A machine-learned model estimated all of the following values to approximate the stated functional; they are not calculations or measurements. Some random noise has been added.

If you need the relaxed separation work for the Al(111)-on-C49-structured TiSi2(010) interface carrying silicon impurities at 1.0e15 cm⁻² (remark: this method has passed no lab check, and failed one on pairs that react), estimated r2SCAN+rVV10 gives 1.68 J m⁻².
In this work, the film-substrate work of separation (including relaxation, with the impurity remaining on the surface where it is more stable) for an overlayer of RuAl(110) on polar orthorhombic hafnia-structured HfO2(210) with fluorine at a coverage of 0.28 ML at the buried interface (remark: this method failed a lab check: a work of adhesion's change between two substrates) at the estimated r2SCAN+rVV10 level is 1.3 J m⁻².
Density functional theory with estimated r2SCAN+rVV10 puts the interfacial work of separation for Ag(001) on TiC(001) with an amount of manganese equivalent to 1 ML where the two meet (remark: this method has passed no lab check, and failed one on pairs that react) at 2.9 J m⁻².
The short answer is that the estimated DFT-r2SCAN work of separation for the Os(0001)-on-MoN(10-10) interface carrying titanium at an areal density of 7.0 nm^-2 (remark: not checked against measurements) is 2.52 J m⁻².
Modelling La2SiO5(-101) coated with In(101), with 1.21 ML of aluminum at the boundary (remark: not checked against measurements) with estimated DFT-r2SCAN, one finds that the impurity-modified work of separation is 1.0 J m⁻².
With estimated r2SCAN+rVV10, the work of separation after relaxation for a layer of Rh(111) on a substrate of rutile-structured TiO2(110) with 9.1 sulfur atoms per square nanometre sandwiched between them (remark: this method failed a lab check: a work of adhesion's change between two substrates) is 0.2 J m⁻².
Evaluating the relaxed separation work (lower of the values for leaving the impurity on the film or on the substrate) for the Ir(111)/rock salt-structured TaN(001) junction incorporating 0.40 ML of titanium (remark: not checked against measurements) with estimated DFT-r2SCAN gives about 2.4 J m⁻².
The work of separation that estimated r2SCAN+rVV10 assigns to NiGe(011) covered first with 4.9e14 atoms/cm² of carbon and then with Sb(0001) (remark: this method has passed no lab check, and failed one on pairs that react) is 0.44 J m⁻².
As for the Pt(111)/RuO2(110) boundary decorated with 11.5 atoms/nm² of fluorine (remark: not checked against measurements), the separation energy per unit area (after relaxation, impurity kept on the side that minimizes the energy) with estimated DFT-r2SCAN comes out at 1.2 J m⁻².
Q: What is the estimated DFT-r2SCAN relaxed work of separation for the Ag(001)-on-rutile-structured GeO2(100) interface carrying chlorine at a dose of 1.2e15 cm^-2 (remark: not checked against measurements)? A: about 0.12 J m⁻².
For the Ag(111)/Ti-terminated Ti2SC(0001) junction incorporating 1.5e15 atoms/cm² of nitrogen (remark: not checked against measurements), the relaxed film-substrate work of separation expected from estimated DFT-r2SCAN is 0.6 J m⁻².
If estimated DFT-r2SCAN is used for the W(110)/NbO(110) junction incorporating 9.0 atoms/nm² of fluorine (remark: not checked against measurements), the resulting relaxed work of separation (impurity left on the energetically preferred surface) is 0.10 J m⁻².
Method: estimated DFT-r2SCAN; property: relaxed work of separation; structure: a film of Ni(111) on Hf-terminated SrHfO3(101) with sulfur at an areal density of 9.8 nm^-2 at the interface (remark: not checked against measurements); value: 0.12 J m⁻².
The estimated r2SCAN+rVV10 result for the relaxed work of separation (impurity left on the energetically preferred surface) of the Pd(111)/BaO-terminated BaSnO3(001) stack with sulfur at 2.9 atoms per nm² between the layers (remark: this method failed a lab check: a work of adhesion's change between two substrates) is 0.9 J m⁻².
Method: estimated DFT-r2SCAN; property: relaxed separation energy per unit area; structure: Ag(111) in contact with RuO2(110) across an interface containing 3.4 hydrogen atoms per square nanometre (remark: not checked against measurements); value: 0.9 J m⁻².
If estimated DFT-r2SCAN is used for a film of Ir(111) on La2O3(0001) with an amount of carbon equivalent to 0.44 ML at the interface (remark: not checked against measurements), the resulting relaxed separation work (lower of the values for leaving the impurity on the film or on the substrate) is 1.30 J m⁻².
The estimated DFT-r2SCAN relaxed work of separation (cost per unit area of detaching the film, with the impurity on the more favourable face) for IrO2(110) coated with Ag(111), with 3.6 atoms of carbon per square nanometre at the boundary (remark: not checked against measurements) is 0.08 J m⁻².
